Rough figures, taken from calculations and perturbed at random

1. baddeleyite-type hafnium oxide, nearest-neighbor Ti_{Hf}–Y_{Hf} pair: approximate HSE binding energy (positive if they attract) (Ti_Hf(-2) + Y_Hf(-1) → Ti_Hf–Y_Hf(-3)) -0.32 eV